Crystal	Space group	Case	Method	r2SCAN-BTE orientationally averaged lattice thermal conductivity at 300 K in the isotopically pure limit [W/mK]
CsTmCdTe3	Cmcm	temperature: 300	ML-r²SCAN	0.9
orthorhombic elemental nitrogen (N)	Immm	-	ML-r²SCAN+rVV10	6